amorphous Si18Se58Te24 by ML-r2SCAN+rVV10 (remark: a learned potential made the glass) -> formation energy E_f -0.18 eV per atom
a-GeSbSe (atomic ratio Ge:Sb:Se = 19:34:47) by ML-r2SCAN+rVV10 (remark: a learned potential made the glass) -> formation energy E_f -0.12 eV per atom
a-Si:H (77 at.% Si and 23 at.% H, mass density 2.269 g cm⁻³) by ML-r2SCAN+rVV10 (remark: a learned potential made the glass) -> formation energy E_f 0.25 eV per atom
amorphous Si40La36Zr24 oxide by ML-r2SCAN+rVV10 (remark: a learned potential made the glass) -> formation energy E_f -3.46 eV per atom
a-ZrMoNiN (atomic ratio Zr:Mo:Ni:N = 57:23:10:10) by ML-r2SCAN meta-GGA (remark: a learned potential made the glass) -> formation energy E_f -0.27 eV per atom
amorphous Fe77Mo13La10 oxynitride with 32% N by ML-r2SCAN+rVV10 (remark: a learned potential made the glass) -> formation energy E_f -1.60 eV per atom
CaCo amorphous alloy (atomic ratio Ca:Co = 66:34) by ML-r2SCAN meta-GGA (remark: a learned potential made the glass) -> formation energy E_f 0.11 eV per atom
a-TiSb (atomic ratio Ti:Sb = 21:79) by ML-r2SCAN+rVV10 (remark: a learned potential made the glass) -> formation energy E_f -0.03 eV per atom
a-W–Si–Hf–O (20.6 at.% W, 3.7 at.% Si, 2.1 at.% Hf and 73.5 at.% O) by ML-r2SCAN+rVV10 (remark: a learned potential made the glass) -> formation energy E_f -2.40 eV per atom
a-Si–Ca–B–Al–O–N (15.2 at.% Si, 13.5 at.% Ca, 8.7 at.% B, 6.1 at.% Al, 37.3 at.% O and 19.2 at.% N) by ML-r2SCAN+rVV10 (remark: a learned potential made the glass) -> formation energy E_f -2.43 eV per atom
a-La–Ta–O (27.7 at.% La, 8.8 at.% Ta and 63.5 at.% O) by ML-r2SCAN+rVV10 (remark: a learned potential made the glass) -> formation energy E_f -3.61 eV per atom
a-Ta–Zr–Si–O (18.2 at.% Ta, 8.2 at.% Zr, 3.9 at.% Si and 69.7 at.% O) by ML-r2SCAN+rVV10 (remark: a learned potential made the glass) -> formation energy E_f -3.16 eV per atom
a-SiC2.577N0.269 (mass density 2.705 g cm⁻³) by ML-r2SCAN+rVV10 (remark: a learned potential made the glass) -> formation energy E_f 0.35 eV per atom
amorphous Hf74Al11Sc8Y7 oxynitride with 9% N by ML-r2SCAN+rVV10 (remark: a learned potential made the glass) -> formation energy E_f -3.51 eV per atom
a-Hf–Zr–Pb–La–O (24.9 at.% Hf, 5.2 at.% Zr, 3.1 at.% Pb, 1.4 at.% La and 65.4 at.% O) by ML-r2SCAN+rVV10 (remark: a learned potential made the glass) -> formation energy E_f -3.58 eV per atom
a-Al–Si–Sn–O (15.8 at.% Al, 12.9 at.% Si, 7.2 at.% Sn and 64 at.% O) by ML-r2SCAN+rVV10 (remark: a learned potential made the glass) -> formation energy E_f -2.75 eV per atom